The numbers that follow are not calculations or measurements: all are machine-learned estimates of what the specified method would give. Some random noise has been added.

We report the surrogate r2SCAN work of separation (relaxed separated slabs minus the joined interface, per unit area, with the impurity on its preferred side) for Ir(001) on lithium metasilicate-type Li2SiO3(100) with 10.7 atoms/nm² of Cl trapped beneath the film (remark: not checked against measurements) as 0.2 J/m².
For a substitutional Ga atom at the plane of contact between W and SiGe(110) (remark: an idealized interface), the segregation energy at the surrogate r2SCAN level of theory is -0.2 eV.
With exchange and correlation described by surrogate r2SCAN+rVV10, the work of separation (relaxed, with the impurity staying on whichever surface gives the lower energy) for an interface holding Zr at a coverage of 1/2 ML between Cr(110) and rock salt-type LiCl(001) (remark: this method failed a lab check: a work of adhesion's change between two substrates) is about 0.67 J/m2.
The binding energy (energy released when two neutral defects form a neutral pair) obtained with surrogate HSE06 for one Ta atom in place of a host Zn atom adjacent to the Cl_i defect in zinc-blende ZnS is 4.4 eV.
The surrogate r2SCAN functional places the dopant segregation energy (best interface site relative to the semiconductor interior, negative if the interface is preferred) for Ga substituting for Si at the interface that Si(001) forms with amorphous Si0.7Ge0.3O2 (remark: an idealized interface; a learned potential made the glass) at about -1.02 eV.
Going by surrogate r2SCAN+rVV10, the work of separation for the W(110)/polar orthorhombic hafnia-type ZrO2(110) interface with Cl at an areal density of 13.5 nm^-2 (remark: this method failed a lab check: a work of adhesion's change between two substrates) should be 0.98 J/m².
This section concerns a complex of one vanadium atom in an interstitial position and Pd on the W sublattice at nearest-neighbour separation in bulk 2H-WSe2, whose binding energy (separated minus paired, all defects neutral) in surrogate HSE06 is about 3.2 eV.
The entry for B on a host lattice site at the Ge(001) face beneath a layer of Al (remark: an idealized interface) records the surrogate r2SCAN segregation energy (energy change on moving the dopant from inside the semiconductor to its most stable interface site) as -0.46 eV.
If surrogate r2SCAN+rVV10 is used for a layer of Ir(111) on a substrate of Al-ended Ti3AlC2(0001) (312 MAX structure) with a sheet density of 1.2e15 Al atoms per cm² sandwiched between them (remark: this method has passed no lab check, and failed one on pairs that react), the resulting impurity-modified work of separation is 2.5 J/m2.
Here the attachment energy (one extra neutral interstitial joining a neutral cluster, positive if bound) for a single H interstitial trapped by the vacancy-centred PV cluster in Ge is given by surrogate HSE06 as about 2.3 eV.
Result for Bi substituting for Si at the boundary between Si(001) and a film of TiSb (relaxed from COD 1531830) (remark: an idealized interface), surrogate r2SCAN level, segregation energy (negative when the best interface site is more stable than a site inside the semiconductor): about -1.4 eV.
For an extra W atom between lattice sites at the plane of contact between ZrC and Ge(110) (remark: an idealized interface), the bulk-to-interface segregation energy at the surrogate r2SCAN level of theory is about -3.5 eV.
Evaluating the work of separation (relaxed, with the impurity staying on whichever surface gives the lower energy) for Rh(001) bonded to SiO2(0001) (quartz structure) with 1.2e15 O atoms per square centimetre in between (remark: this method failed a lab check: a work of adhesion's change between two substrates) with surrogate r2SCAN+rVV10 gives about 0.35 J/m2.
Property: neutral binding energy (referenced to the two isolated neutral defects, positive if pairing is favoured); system: a complex of Mn on a host lattice site and substitutional Fe on the Ge site at nearest-neighbour separation in Ge (Fd-3m); surrogate HSE06 value: 1.8 eV.
